# Machine-learning estimates

Calculations on Fm-3m Ir(111) on P6/mmm FeSn(0001) with ML-r²SCAN+rVV10 yield a work function of Ir minus that of FeSn of 0.98 eV.